# Values estimated by a neural network for real and hypothetical materials (not simulated directly)

## K3PaSi3Se8S7 (No. 121), V_Se[0], Se-rich
ML-r2SCAN+rVV10 results
formation energy: 0.70 eV

## Al2O3 with a RuSc metal gate
ML-r²SCAN results
remark: a learned potential made the glass; this method failed a lab check
effective work function: 3.57 eV

## InxGa1−xN (x = 0.125)/In0.125Al0.6875Ga0.1875N grown on GaN(0001)
ML-HSE06 + SOC results
remark: this method failed a lab check
electron barrier from the first layer into the second: 0.77 eV

## amorphous indium tin zinc oxide (Sn/(In+Sn+Zn) = 0.29, Zn/(In+Sn+Zn) = 0.04)
ML-r²SCAN results
remark: a learned potential made the glass
static dielectric constant: 15.8

## BaS(100) (Fm-3m)/AgInTe2(110) (I-42d)
ML-r2SCAN+rVV10 with HSE06 band edges results
valence offset (film less substrate): -1.25 eV

## amorphous Se0.65Ge0.18S0.13Si0.04
ML-r2SCAN+rVV10 results
remark: a learned potential made the glass
formation energy: -0.15 eV/atom

## Ba4YMn3O12 (No. 166)
ML-r2SCAN+U results
remark: without LO-TO splitting
highest zone-center phonon: 753 cm-1

## amorphous Sb0.57Ge0.22Se0.21
ML-r2SCAN+rVV10 results
remark: a learned potential made the glass
formation energy: 0.05 eV/atom

## Zr3Fe3Pd4S9 (No. 148)
ML-r²SCAN results
bulk modulus: 90 GPa

## Mn3Co(001) slab (No. 47)
ML-RPBE results
adsorption energy of CO by RPBE: -1.62 eV

## Ta2Be (I4/mcm), (100) surface
ML-r²SCAN results
surface energy: 3.15 J/m2

## ZnGeSiO5 (No. 15)
ML-HSE06 results
electronic permittivity: 3.28

## Nb4VS8(0001) slab (No. 194)
ML-r²SCAN results
adsorption energy of H by r2SCAN: -0.24 eV

## Ra2CuScPO3 (No. 129), V_O[0], O-rich
ML-r²SCAN results
formation energy: 5.70 eV

## NaI(100) (Fm-3m)/Bi2TeO5(100) (Aem2)
ML-r2SCAN+rVV10 with HSE06 band edges results
valence offset (film less substrate): 0.67 eV

## CdZn4Te5 (No. 156)
ML-G0W0 with spin-orbit coupling results
predicted band gap: 1.83 eV

## Sr4Al3Ga5Pd2 (No. 12)
ML-r²SCAN results
shear modulus: 31.3 GPa

## Ba8HfTa7Cu3O29 (No. 8)
ML-r²SCAN results
formation energy: -3.05 eV/atom

## ZnSe(100) (F-43m)/Te(10-10) (P3121)
ML-r2SCAN+rVV10 with HSE06 band edges results
valence offset (film less substrate): -0.54 eV

## Fe0.46Co0.37W0.17 glass
ML-r²SCAN results
remark: a learned potential made the glass
density: 10.72 g/cm³

## Sr3Ge2Sb4 (No. 7)
ML-r²SCAN results
static dielectric constant: 18.1

## BIF6 (No. 132)
ML-r2SCAN+rVV10 results
bulk modulus: 19.5 GPa

## MgBiO(BO3) (P21/c)
ML-r²SCAN results
shear modulus: 50 GPa

## NiSi2(110)–monolayer MoS2 interface
ML-r2SCAN+rVV10 results
unrelaxed work of separation: 0.37 J/m²

## amorphous S43Si57
ML-HSE06 results
remark: a learned potential made the glass
predicted gap without tail states: 2.55 eV

## Co4NiC3 (No. 194)
ML-r2SCAN, quasi-harmonic to first order results
mean linear thermal expansion at 300 K by r2SCAN: 9.1 10⁻⁶/K

## In3AlSb4 (No. 121), C_Sb
ML-r2SCAN+rVV10 with HSE06 band edges results
remark: further charges may be stable
transition level above valence band (0/-1): 0.00 eV

## K4V2O5S2(11-1) slab (No. 12)
ML-r²SCAN results
surface energy: 0.28 J/m2

## amorphous Hf76Mo12Sr12 oxide
ML-r2SCAN with HSE06's shift results
remark: a learned potential made the glass; this method failed a lab check
predicted Tauc gap: 4.09 eV

## K(110)/SiO2(111) (α-cristobalite type) interface
ML-r2SCAN+rVV10 with HSE06 band edges results
electron barrier: 2.64 eV

## HfSnO4 (No. 65), Sb_Sn
ML-HSE06 results
remark: further charges may be stable
transition level above valence band (0/-1): 3.97 eV

## Mo2CaB6 (No. 63)
ML-r²SCAN results
shear modulus: 191 GPa